Machine-learning estimates, not calculations

1. polar orthorhombic hafnium(IV) oxide [Pca2$_{1}$], complex of an interstitial vanadium atom and a substitutional S impurity at the O site: surrogate DFT-HSE06 binding energy (positive if they attract) (between neutral defects) 0.5 eV
2. θ-aluminum(III) oxide, S-Nb pair (S$_{O}$–Nb$_{Al}$): surrogate DFT-HSE06 binding energy (positive if they attract) (Nb_Al(+2) + S_O(+2) → Nb_Al–S_O(+4)) -1.39 eV
3. elemental silicon-I, Fe-vacancy pair (Fe$_{i}$–Vac$_{Si}$): surrogate DFT-HSE06 binding energy (positive if they attract) (v_Si(0) + Fe_i(+1) → v_Si–Fe_i(+1)) 1.51 eV